These calculated values have been blurred a little, so none is exact.

Next is C for Ge in plane 3 (site 1, with 4 Ge as neighbours) at a contact of amorphous Ni0.50Ge0.50 on Ge, sample 1, where approximate r²SCAN (VASP, relaxed) puts the ΔE_seg (bulk reference) at about 0.08 eV.
The predicted ΔE_seg (bulk reference) for C_Si in the film at the a-Ti0.50(Si,Ge)0.50/Si0.5Ge0.5 interface (sample 12, site 6, neighbors: 4 Ti, 1 Ge, 1 Si), using approximate HSE06 + SOC, is -0.91 eV.
Approximate HSE06 + SOC predicts the ΔE_seg (bulk reference) for B substituting for Si in plane 4 (site 2, 4 Si neighbors) at the a-Hf0.50Si0.50/Si interface, sample 1 to be -0.8 eV.
Next is P for Si in the film (site 1, with 2 Ti and 4 Si as neighbours) at a contact of amorphous Ti0.50Si0.50 on Si, sample 6, where approximate HSE06 + SOC puts the ΔE_seg (bulk reference) at -0.69 eV.
Our approximate r²SCAN (VASP, relaxed) estimate of the ΔE_seg (bulk reference) for substitutional C on Si site 2 (3 Ti and 2 Si neighbors) in the film of the amorphous Ti0.33Si0.67/Si contact (sample 3) is -1.15 eV.
For reference, the approximate HSE06 + SOC ΔE_seg (bulk reference) for substitutional P at the Ge site with 3 Ti and 3 Si neighbours (site 2) in the amorphous layer of the a-Ti0.50(Si,Ge)0.50/Si0.5Ge0.5 contact (sample 17) is about -1.3 eV.
Using approximate r²SCAN (VASP, relaxed), we find that the ΔE_seg (bulk reference) for B substituting for Si in plane 3 (site 1, 4 Si neighbors) at the a-Ti0.50Si0.50/Si interface, sample 10 is -0.6 eV.
[approximate HSE06 + SOC] The ΔE_seg (bulk reference) for In substituting for Si in plane 5 (site 1, 4 Si neighbors) at the a-Ti0.50Si0.50/Si interface, sample 10 is about -0.8 eV.
The approximate r²SCAN (VASP, relaxed, force limit: 0.015, k points: 4, spin orbit: False) result for the ΔE_seg (bulk reference) of the indium dopant replacing silicon at site 2 of plane 1, next to 1 Ti, 3 Ge and 1 Si atoms, at the interface between Si0.5Ge0.5 and amorphous Ti0.33(Si,Ge)0.67 (sample 3) is -1.03 eV.
Based on approximate HSE06 (VASP, unrelaxed), the ΔE_seg (bulk reference) for P substituting for Si in plane 5 (site 4, 4 Si neighbors) at the a-Ti0.50Si0.50/Si interface, sample 14 is estimated at -0.1 eV.
Within the approximate HSE06 + SOC approximation, the ΔE_seg (bulk reference) for the indium dopant replacing silicon at site 1 of plane 1, next to 1 Ti, 1 Ge and 3 Si atoms, at the interface between Si0.5Ge0.5 and amorphous Ti0.50(Si,Ge)0.50 (sample 17) takes the value -1.20 eV.
Approximate HSE06 (Ansatz, unrelaxed) puts the ΔE_seg (bulk reference) for the indium interstitial at site 3 (4 Ti, 3 Ge and 3 Si neighbours) in an amorphous Ti0.50(Si,Ge)0.50 contact layer on Si0.5Ge0.5 (sample 17) at 0.3 eV.
Next is Ga substituting for Si in plane 3 (site 1, 4 Si neighbors) at the a-Ti0.50Si0.50/Si interface, sample 1, where approximate r²SCAN (VASP, relaxed) puts the ΔE_seg (bulk reference) at about -1.4 eV.
Entry for In for Si in plane 2 (site 2, with 2 Ge and 2 Si as neighbours) at a contact of amorphous Ni0.50(Si,Ge)0.50 on Si0.5Ge0.5, sample 1: approximate HSE06 + SOC ΔE_seg (bulk reference) = -0.62 eV.
If approximate r²SCAN (VASP, relaxed) is used for Sb substituting for Si in plane 2 (site 1, 4 Si neighbors) at the a-Ti0.50Si0.50/Si interface, sample 14, the resulting ΔE_seg (bulk reference) is about -0.65 eV.
For P-doped a-Ti0.50(Si,Ge)0.50/Si0.5Ge0.5 contact sample 12 (dopant on Si site 2, plane 2, coordination: 2 Ge + 2 Si), approximate HSE06 + SOC gives the ΔE_seg (bulk reference) as -1.0 eV.
